Estimates for ideal, clean interfaces

P6/mmm HfB2(10-11) on Fm-3m NaI(100)
functional: ML-estimated r²SCAN+rVV10
remark: this method failed a lab check: work of separation
work of separation: 0.81 J/m²

Pm-3m LaB₆ (111)/Fd-3m ZnGa₂O₄ (111)
functional: ML-estimated r²SCAN+rVV10
remark: this method failed a lab check: work of separation
work of separation: 1.91 J/m²

Pm-3m TmIn₃ (111)/Fm-3m DyH₂ (111)
functional: ML-estimated r²SCAN+rVV10
work of separation: 1.6 J/m²

P6/mmm AlB₂ (10-12)/I4/mmm Sr₂ZnN₂ (001)
functional: ML-estimated r²SCAN+rVV10
remark: this method failed a lab check: work of separation
work of separation: 1.55 J/m²

P4/mbm YB4(100) on P-3m1 PtTe2(0001)
functional: ML-estimated r²SCAN+rVV10
work of separation: 1.5 J/m²

P2₁/c Ba₃As₁₄ (011)/I4₁/amd HfSiO₄ (101)
functional: ML-estimated r²SCAN+rVV10
work of separation: 0.55 J/m²

P4/mbm Hf₃Si₂ (100)/P2/c ScTaO₄ (010)
functional: ML-estimated r²SCAN+rVV10
remark: this method failed a lab check: work of separation
work of separation: 1.98 J/m²

P-6m2 ZrTe(11-20) on Ccce AuSn4(001)
functional: ML-estimated r²SCAN+rVV10
work of separation: 1.23 J/m²